Machine-learning estimates, not calculations

We ran ML-predicted r²SCAN+rVV10 on a Mo3B2(100)/NiSb(10-11) junction and found that its work of separation per unit area is 3.66 J/m².
We ran ML-predicted r²SCAN+rVV10 on a NiSi2(110)/HfIr3(110) junction and found that its work of separation per unit area is 5.03 J/m².
When Ru(0001) on top of Ca-terminated CaTiO3(010) is calculated with ML-predicted r²SCAN+rVV10 (remark: this method failed a lab check: a work of adhesion's change between two substrates), the interface separation energy is 1.11 J/m².
We ran ML-predicted r²SCAN+rVV10 on a TiTe2(0001)/ZnF2(110) junction (remark: this method failed a lab check: work of separation) and found that its work of separation per unit area is 0.27 J/m².
When a NbIr3(100)/HgI2(001) junction is calculated with ML-predicted r²SCAN+rVV10 (remark: this method failed a lab check: work of separation), the work of separation per unit area is 1.91 J/m².
When Cmcm NbB(010) on Pm-3m CoGa(110) is calculated with ML-predicted r²SCAN+rVV10, the work of separation per unit area is 4.12 J/m².
We ran ML-predicted r²SCAN+rVV10 on a WSi2(110)/Ac(100) junction and found that its work of separation per unit area is 2.67 J/m².
When a Nb5Te4(110)/hexagonal CdSe(11-20) junction is calculated with ML-predicted r²SCAN+rVV10 (remark: this method failed a lab check: work of separation), the work of separation per unit area is 0.4 J/m².
When an In(001)/CoSn(10-10) junction is calculated with ML-predicted r²SCAN+rVV10, the work of separation per unit area is 2.05 J/m².
We ran ML-predicted r²SCAN+rVV10 on an YCuO2(11-22)/AgGaSe2(101) junction and found that its work of separation per unit area is 1.01 J/m².
We ran ML-predicted r²SCAN+rVV10 on a Ta3Al2C(100)/Mo3Te4(10-11) junction and found that its work of separation per unit area is 2.37 J/m².
We ran ML-predicted r²SCAN+rVV10 on a TiAlN2(001) [rock salt (100)]/TiSi2(001) [Fddd] junction and found that its work of separation per unit area is 2.69 J/m².
We ran ML-predicted r²SCAN+rVV10 on an Ag(100)/BiGaO3(001) junction (remark: this method failed a lab check: work of separation) and found that its work of separation per unit area is 0.76 J/m².
When a Ti5Se4(110)/WN(0001) junction is calculated with ML-predicted r²SCAN+rVV10, the work of separation per unit area is 2.78 J/m².
When P63/mmc NbSe2(0001) on P-3m1 ZrTe2(0001) is calculated with ML-predicted r²SCAN+rVV10, the work of separation per unit area is 0.31 J/m².
We ran ML-predicted r²SCAN+rVV10 on Fm-3m YH2(110) on Immm Ti3B4(001) and found that its work of separation per unit area is 1.78 J/m².
When Pm-3m HfRu(100) on I-42m Cu2HgGeS4(110) is calculated with ML-predicted r²SCAN+rVV10 (remark: this method failed a lab check: work of separation), the work of separation per unit area is 3.16 J/m².
When Cu(111) on top of C49-type TiSi2(010) is calculated with ML-predicted r²SCAN+rVV10 (remark: this method has passed no lab check, and failed one on pairs that react), the interface separation energy is 3.13 J/m².
We ran ML-predicted r²SCAN+rVV10 on Sc(0001) on top of LaGaO3(010) (remark: this method failed a lab check: a work of adhesion's change between two substrates) and found that its interface separation energy is 4.84 J/m².
We ran ML-predicted r²SCAN+rVV10 on an YSi(111)/Nd2O2S(0001) junction (remark: this method failed a lab check: work of separation) and found that its work of separation per unit area is 1.12 J/m².
When a NdSe2(100)/MgSiAs2(001) junction is calculated with ML-predicted r²SCAN+rVV10, the work of separation per unit area is 0.68 J/m².
When a Ga2Te5(121)/InAs(100) junction is calculated with ML-predicted r²SCAN+rVV10, the work of separation per unit area is 0.7 J/m².
We ran ML-predicted r²SCAN+rVV10 on a LaPt2(100)/Ba3V2O8(01-15) junction (remark: this method failed a lab check: work of separation) and found that its work of separation per unit area is 1.26 J/m².
We ran ML-predicted r²SCAN+rVV10 on a Nb21S8(110)/Al(110) junction and found that its work of separation per unit area is 3.89 J/m².